A fitted model's guesses for possibly hypothetical materials (not calculations)

ML antimonene in contact with NbN(100) by ML-r2SCAN+rVV10 with HSE06 band edges (remark: this method failed a lab check) -> Ec − EF at the interface 0.53 eV